| formula | theory | remark | formation energy per atom [eV/atom] |
|---|---|---|---|
| a-W–Mo–B (86 at.% W, 4 at.% Mo and 10 at.% B) | ML-DFT (r2SCAN) | a learned potential made the glass | 0.32 |
| amorphous Al68Ca19Ta13 oxide | ML-r2SCAN+rVV10 | a learned potential made the glass | -3.23 |